At the ML-r²SCAN level, Sn3MoN6 in Ia-3 shows an electronic permittivity by r2SCAN of 10.5.

According to ML-r2SCAN+rVV10 with HSE06 band edges, hexagonal NbN (10-10) on orthorhombic PbO (100) (remark: this method failed a lab check) has an electron barrier of 2.37 eV.

At the ML-r2SCAN+rVV10 level, cubic ScNiBi (110) with a cubic PbSe (110) overlayer (remark: this method failed a lab check) shows a work of separation of 1.67 J/m².

According to ML-r2SCAN+U, Mg2MnMoO6 in P-1 has a bulk modulus of 141 GPa.

According to ML-r2SCAN with HSE06 band edges, N on S's site in FeAsS in P21/c (in the growth that favours it most) (remark: further charges may be stable) has a formation energy with Fermi level in mid gap of 2.75 eV.

According to ML-r2SCAN+rVV10, BeGeN2 in P-4m2 has a mean electron effective mass of 0.34 m_e.

At the ML-r2SCAN+rVV10 with HSE06 band edges level, cubic FeRh (110) on hexagonal CdS (0001)A (remark: this method failed a lab check) shows an electron barrier of 0.46 eV.

According to ML-r2SCANh, Zr3(CN2)F10 in C2/m has a static dielectric constant of 7.3.